Estimated by a model fitted to DFT

With surrogate DFT-HSE06, we obtain for a vanadium interstitial paired with a manganese interstitial in Si (elemental silicon) an E_bind for (Mnᵢ-vanadiumᵢ)[0] formed from Mnᵢ[0] + vanadiumᵢ[0] (positive means attraction) of 1.29 eV. With ML-DFT-HSE06, we obtain for Br migration by the interstitial mechanism in BN (space group P63/mmc) (hexagonal, charge +3) a migration barrier of 0.66 eV. Calculations on Cd on Hf's site next to Zr on Hf's site in HfO2 (space group Pca21) with ML-estimated DFT-HSE06 (remark: shallow levels aren't counted) yield a (1+/2+) level's depth below the conduction band minimum of 5.76 eV. With ML-estimated DFT-HSE06, we obtain for Y(Si)–Li(Si) in α-quartz silicon dioxide (space group No. 154) an E_bind for (Li(Si)-Y(Si))[0] formed from Li(Si)[0] + Y(Si)[0] (positive means attraction) of 3.28 eV. With surrogate DFT-HSE06, we obtain for Li on Al's site next to interstitial F in alpha-Al2O3 (space group R-3c) (remark: shallow levels aren't counted) a (1−/0) level relative to the valence band maximum of 1.34 eV. Calculations on Ni migration by the interstitial mechanism in ZrO2 (space group P21/c) (monoclinic, charge +3) with surrogate DFT-r2SCAN yield a migration barrier of 3.31 eV. Calculations on Ti(C)–N(C) in diamond (carbon) with surrogate DFT-HSE06 yield an E_bind for neutral pair from neutral constituents (positive means attraction) of 2.16 eV. With ML-DFT-r2SCAN, we obtain for interstitial boron (Bᵢ) diffusion in rutile germanium oxide (charge state +1) a migration barrier of 1.5 eV. Calculations on Fᵢ–Al(Zn) in ZnO (zinc(II) oxide) with ML-predicted DFT-HSE06 (remark: shallow levels aren't counted) yield a (0/1+) level relative to the valence band maximum of 0.07 eV. With ML-predicted DFT-r2SCAN, we obtain for interstitial hydrogen (Hᵢ) diffusion in ZnTe (zinc telluride) (charge state -1) a migration barrier of 0.87 eV. With estimated DFT-HSE06, we obtain for Nᵢ–Mg(Ga) in monoclinic gallia an E_bind for (Mg(Ga)-Nᵢ)[2+] formed from Mg(Ga)[0] + Nᵢ[2+] (positive means attraction) of 0.92 eV. Calculations on Hf on Ga's site next to interstitial F in wurtzite GaN (space group P63mc) with ML-estimated DFT-HSE06 (remark: shallow levels aren't counted) yield a (0/1+) level's depth below the conduction band minimum of 2.97 eV. With ML-DFT-HSE06, we obtain for Niᵢ–Ga(Al) in AlN (aluminium nitride) an E_bind for neutral pair from neutral constituents (positive means attraction) of 0.12 eV. Calculations on Crᵢ–Be(In) in bixbyite indium sesquioxide (space group No. 206) with ML-DFT-HSE06 (remark: shallow levels aren't counted) yield a (1+/2+) level's depth below the conduction band minimum of 0.74 eV. Calculations on N(As)–Hf(Ga) in GaAs (gallium(III) arsenide) with estimated DFT-HSE06 (remark: shallow levels aren't counted) yield a (0/1+) level's depth below the conduction band minimum of 0.16 eV. Calculations on Zr(W)–Te(S) in 2H-tungsten disulphide (space group No. 194) with ML-DFT-HSE06 yield an E_bind for n-type limit, EF = Ec (positive means attraction) of 0.05 eV. With ML-estimated DFT-HSE06, we obtain for interstitial lanthanum (Laᵢ) diffusion in orthorhombic yttrium trifluoride (charge state +3) a migration barrier of 2.1 eV. Calculations on Ta(Hf)–Fe(Hf) in monoclinic HfZrO₄ (hafnium zirconate) (space group No. 7) (an ordered alloy) with surrogate DFT-HSE06 yield an E_bind for (Fe(Hf)-Ta(Hf))[2+] formed from Fe(Hf)[1+] + Ta(Hf)[1+] (positive means attraction) of -0.08 eV. With surrogate DFT-HSE06, we obtain for Kᵢ–Ga(Si) in 4H-carborundum an E_bind for (Ga(Si)-Kᵢ)[0] formed from Ga(Si)[1−] + Kᵢ[1+] (positive means attraction) of 0.68 eV. With ML-DFT-HSE06, we obtain for Hf on Si's site next to interstitial Na in beta-Si3N4 (space group P63/m) (remark: shallow levels aren't counted) a (2−/1−) level relative to the valence band maximum of 5.56 eV. With ML-DFT-HSE06, we obtain for Ca on La's site next to interstitial Ni in hexagonal La2O3 (space group P-3m1) an E_bind for (Ca(La)-Niᵢ)[2−] formed from Ca(La)[1−] + Niᵢ[1−] (positive means attraction) of 0.2 eV. With estimated DFT-HSE06, we obtain for interstitial cobalt (Coᵢ) diffusion in ordered crystalline indium gallium zinc oxide (charge state 0) a migration barrier of 0.45 eV. With ML-predicted DFT-HSE06, we obtain for interstitial copper (Cuᵢ) diffusion in bulk 2H-molybdenum(IV) sulfide (charge state +2) a migration barrier of 0.66 eV. With ML-estimated DFT-HSE06, we obtain for P(O)–Al(Sc) in cubic scandium(III) oxide an E_bind for n-type limit, EF = Ec (positive means attraction) of 0.75 eV.